Machine-learning estimates, not calculations

P42/ncm AuI(001) on Fm-3m SnTe(100); estimated r2SCAN+rVV10; work of separation 0.25 J/m²
In(101) on a Li2CO3(001) substrate; estimated r2SCAN+rVV10 (remark: this method failed a lab check: a work of adhesion's change between two substrates); work of separation 0.35 J/m²
Fm-3m NaBr(110) on F-43m GaAs(110); estimated r2SCAN+rVV10; work of separation 0.6 J/m²
Pm-3m TiIr3(110) deposited on Ia-3 Dy2O3(110); estimated r2SCAN+rVV10 (remark: this method failed a lab check: work of separation); work of separation 2.35 J/m²